Properties predicted by machine learning:

Formula, Functional, Remark, Schottky barrier to the conduction band [eV]
I4/mcm FeSn2(110) on P-31m PbSb2O6(11-20), ML-r2SCAN+rVV10 with HSE06 band edges, this method failed a lab check, 1.0
orthorhombic YGe3(010)/rhombohedral B6P(0001) interface, ML-r2SCAN+rVV10 with HSE06 band edges, this method failed a lab check, 1.2
tetragonal In(101)/cubic Cu3TaS4(110) interface, ML-r2SCAN+rVV10 with HSE06 band edges, this method failed a lab check, 1.3
hexagonal TaB2(10-12)/hexagonal LaSeF(10-10) interface, ML-r2SCAN+rVV10 with HSE06 band edges, this method failed a lab check, 0.3
"cubic FeCo(110)/trigonal GeO2(01-11) interface, fit 2", ML-r2SCAN+rVV10 with HSE06 band edges, this method failed a lab check, 1.3
orthorhombic Y3Ge4(001)/cubic TiPtGe(110) interface, ML-r2SCAN+rVV10 with HSE06 band edges, this method failed a lab check, 1.0
cubic ScNi2(111)/cubic MgO(100) interface, ML-r2SCAN+rVV10 with HSE06 band edges, this method failed a lab check, 2.2
"P63/mmc Ti3AlC2(0001) on Fm-3m Ba2MgWO6(110), fit 3", ML-r2SCAN+rVV10 with HSE06 band edges, this method failed a lab check, 0.3
hexagonal Sc5Si3(10-10)/SiC(110) (F-43m) interface, ML-r2SCAN+rVV10 with HSE06 band edges, this method failed a lab check, 0.6
cubic ZrB12(100)/trigonal Hf2N2S(01-11) interface, ML-r2SCAN+rVV10 with HSE06 band edges, this method failed a lab check, 0.3
tetragonal NbAs(001)/orthorhombic Zn2PN3(100) interface, ML-r2SCAN+rVV10 with HSE06 band edges, this method failed a lab check, 1.9
orthorhombic Cu3Al(100)/orthorhombic InGaN2(100) [wurtzite (11-20)] interface, ML-r2SCAN+rVV10 with HSE06 band edges, this method failed a lab check, 0.0
"Pnma Co2Si(001) on Fm-3m SrS(100), fit 2", ML-r2SCAN+rVV10 with HSE06 band edges, this method failed a lab check, 1.1
P42/n Zr3Ge(110) on R3m BaTiO3(11-20), ML-r2SCAN+rVV10 with HSE06 band edges, this method failed a lab check, 0.2
tetragonal FePd(001)/cubic BaF2(111) interface, ML-r2SCAN+rVV10 with HSE06 band edges, this method failed a lab check, 2.4
cubic HfIr3(110)/cubic ScNiBi(100) interface, ML-r2SCAN+rVV10 with HSE06 band edges, this method failed a lab check, 0.3